Machine-learning estimates, not calculations

Fd-3m YPt2(110)/R-3 ZnSnF6(01-12) interface by ML-r²SCAN+rVV10 (remark: this method failed a lab check: work of separation) -> work of separation 2.73 J/m²
CuZn(110)/V2C(111) interface by ML-r²SCAN+rVV10 (remark: this method has passed no lab check, and failed one on pairs that react) -> work of separation 3.07 J/m²
C2/m TaTe2(20-1)/P-6m2 ZrTe(10-11) interface by ML-r²SCAN+rVV10 -> work of separation 1.26 J/m²
P42/mnm V8N(100)/Fm-3m TiC(100) interface by ML-r²SCAN+rVV10 -> work of separation 4.48 J/m²
Pnnm RuSb2(010)/Fdd2 Ba3P4(110) interface by ML-r²SCAN+rVV10 -> work of separation 0.86 J/m²
Pm-3m MgAg(100)/Cmcm HfSi2(001) interface by ML-r²SCAN+rVV10 -> work of separation 1.88 J/m²
Tl(0001)/Ni2B(101) interface by ML-r²SCAN+rVV10 (remark: this method has passed no lab check, and failed one on pairs that react) -> work of separation 2.11 J/m²
P-6m2 GaSe(0001) on Fm-3m Cs2SnCl6(111) by ML-r²SCAN+rVV10 -> work of separation 0.24 J/m²
Fm-3m Ir(100)/Pm-3m PbTiO3(110) interface by ML-r²SCAN+rVV10 (remark: this method failed a lab check: work of separation) -> work of separation 2.07 J/m²
Al3Sc(111)/ZrC(110) interface by ML-r²SCAN+rVV10 (remark: this method has passed no lab check, and failed one on pairs that react) -> work of separation 3.76 J/m²
Pa-3 CuS2(100)/C2/c Ba2ZnO3(001) interface by ML-r²SCAN+rVV10 (remark: this method failed a lab check: work of separation) -> work of separation 0.58 J/m²
Fm-3m Ir(111)/Pnma YAlO3(001) interface by ML-r²SCAN+rVV10 (remark: this method failed a lab check: work of separation) -> work of separation 1.57 J/m²
I4/mmm Hf3Te2(001)/Pnma GeSe(100) interface by ML-r²SCAN+rVV10 (remark: this method failed a lab check: work of separation) -> work of separation 0.35 J/m²
Cmcm TaB(010)/P63/mmc Zr(0001) interface by ML-r²SCAN+rVV10 -> work of separation 5.07 J/m²
P-6m2 MoP(10-10) on Cmcm CaPtO3(011) by ML-r²SCAN+rVV10 (remark: this method failed a lab check: work of separation) -> work of separation 2.37 J/m²
P4/mmm CuAu(110)/C2/m TiO(201) interface by ML-r²SCAN+rVV10 -> work of separation 2.48 J/m²